Calculated results with some random noise added

crystal & system & theory & remark & result \\
\hline
m-HfO2 & Ca on Hf's site next to Sr on Hf's site & approximate HSE06 & the host may rearrange around Ca_Hf–Sr_Hf(0); the host may rearrange around Ca_Hf–Sr_Hf(-1) & ε(0/-1) − E_V 0.84 eV \\
germanium & Al_Ge-S_Ge pair & approximate HSE06 & - & (+1/0) level measured from the valence band maximum 0.52 eV \\